Estimates for ideal, clean interfaces

At the estimated r²SCAN+rVV10 level, a tetragonal TiGa₃(001)/cubic zirconia(111) junction (remark: this method failed a lab check: work of separation) shows an interfacial work of separation of 1.02 J/m2.
According to estimated r²SCAN+rVV10, an orthorhombic La₂TiO₅(100)/rhombohedral RbLaO₂(101̄4) junction has an interfacial work of separation of 1.17 J/m2.